LiNiAsO4 (space group C2/m); ML-hybrid DFT (HSE06); electronic permittivity 3.28
Na5TaV2Au2Se10 (space group Pnma); ML-DFT (r2SCAN); electronic permittivity by r2SCAN 6.08
HgFr$_{4}$Sb$_{2}$ (space group R$\bar{3}$m); ML-DFT (r2SCAN); electronic permittivity by r2SCAN 5.53
Mg$_{3}$Sc$_{3}$B$_{3}$MoO$_{15}$ (space group P$\bar{1}$); ML-HSE06, on the structure from r²SCAN; electronic permittivity 3.64
SnGeSi$_{2}$ (space group I$\bar{4}$2d); ML-DFT (r2SCAN); electronic permittivity 14.2
MnMg$_{3}$Se$_{4}$ (space group P2/c); ML-DFT (r2SCAN); electronic permittivity 6.45
SnKO$_{2}$ (space group P$\bar{1}$); ML-DFT (r2SCAN); electronic permittivity by r2SCAN 3.50
CeAgRbF$_{6}$ (space group P312); ML-hybrid DFT (HSE06); electronic permittivity 2.19
HgBa$_{7}$Te$_{7}$ (space group P4/nmm); ML-r²SCAN and r²SCAN+rVV10; electronic permittivity 5.98
SrCrB3O7 (space group Cmme); ML-r²SCAN+U and HSE06; electronic permittivity 3.39
Hg$_{2}$TeS$_{4}$ (space group C2/c); ML-hybrid DFT (HSE06); electronic permittivity 8.4
InLiSeS (space group P1); ML-hybrid DFT (HSE06); electronic permittivity 4.87
MoMgF$_{8}$ (space group P$\bar{3}$); ML-r²SCAN+rVV10 and HSE06; electronic permittivity 2.32
VLiGeP$_{2}$Se$_{6}$S$_{2}$ (space group P2$_{1}$/c); ML-hybrid DFT (HSE06); electronic permittivity 6.07
Ti$_{3}$Sr$_{4}$O$_{10}$ (space group Pbca); ML-DFT (r2SCAN); electronic permittivity by r2SCAN 5.05
PbCeV₂O₈ (space group I4̄m2); ML-hybrid DFT (HSE06); electronic permittivity 5.27
Ca$_{7}$Sr$_{2}$SbAs$_{2}$N$_{3}$ (space group P$\bar{1}$); ML-r²SCAN and r²SCAN+rVV10; electronic permittivity 7.23
InCs$_{3}$H$_{6}$ (space group P2$_{1}$/c); ML-DFT (r2SCAN); electronic permittivity 3.12
Ga$_{3}$Cu$_{3}$SiSe$_{8}$ (space group P$\bar{4}$); ML-DFT (r2SCAN); electronic permittivity by r2SCAN 8.4
ScAl3N4 (space group Pmn21); ML-r²SCAN and PBEsol+U; electronic permittivity 5.15
AlMg$_{2}$AgS$_{4}$ (space group Cm); ML-DFT (r2SCAN); electronic permittivity 4.46
CoNiLi$_{2}$O$_{4}$ (space group C2/c); ML-hybrid DFT (HSE06); electronic permittivity 5.50
Be3MoN4 (space group I4cm); ML-DFT (r2SCAN); electronic permittivity by r2SCAN 6.35
VTiLaN$_{4}$ (space group P2$_{1}$/c); ML-hybrid DFT (HSE06); electronic permittivity 7.42
Sc$_{2}$PrBiO$_{6}$ (space group P2$_{1}$); ML-DFT (r2SCAN); electronic permittivity by r2SCAN 5.08
Ag2SiTeS2 (space group Cmc21); ML-DFT (r2SCAN); electronic permittivity 7.52
Sr$_{4}$OCl$_{6}$ (space group P6$_{3}$mc); ML-hybrid DFT (HSE06); electronic permittivity 2.91
CrAs$_{2}$O$_{7}$ (space group P2$_{1}$); ML-r²SCAN+U and HSE06; electronic permittivity 3.73
Ca$_{3}$In$_{2}$Se$_{6}$O$_{18}$ (space group R$\bar{3}$c); ML-hybrid DFT (HSE06); electronic permittivity 3.10
BaLuTe$_{4}$·2H$_{2}$O (space group C2/c); ML-hybrid DFT (HSE06); electronic permittivity 6.65
C$_{4}$H$_{14}$Br$_{4}$N$_{2}$Pb (space group R3); ML-hybrid DFT (HSE06); electronic permittivity 3.36
SrBa$_{2}$O$_{3}$ (space group Immm); ML-DFT (r2SCAN); electronic permittivity 3.82